Machine-learning estimates, not calculations

## Mg(0001)/BiOCl(001) interface
surrogate r²SCAN+rVV10 results
remark: this method failed a lab check: a work of adhesion's change between two substrates
work of separation: 0.33 J/m²

## Ni2Si(001) [Pnma] on Mo3B2(201) [P4/mbm]
surrogate r²SCAN+rVV10 results
work of separation: 4.66 J/m²

## Pd5B2(100) [C2/c] on Pd2Si(11-21) [P-62m]
surrogate r²SCAN+rVV10 results
work of separation: 2.98 J/m²

## Tl(0001) [P6_3/mmc] on Zr2Se(010) [Pnnm]
surrogate r²SCAN+rVV10 results
work of separation: 1.68 J/m²

## CoAl(110)/YTaO4(010) interface
surrogate r²SCAN+rVV10 results
remark: this method failed a lab check: a work of adhesion's change between two substrates
work of separation: 0.83 J/m²

## Be(0001) [P6_3/mmc] on Al2O3(100) [C2/m]
surrogate r²SCAN+rVV10 results
remark: this method failed a lab check: work of separation
work of separation: 0.38 J/m²

## Ti(0001) [P6_3/mmc] on InNbO4(110) [P2/c]
surrogate r²SCAN+rVV10 results
remark: this method failed a lab check: work of separation
work of separation: 3.94 J/m²

## Cu2ZnSiS4(010) [Pmn2_1] on MgI2(0001) [P-3m1]
surrogate r²SCAN+rVV10 results
work of separation: 0.24 J/m²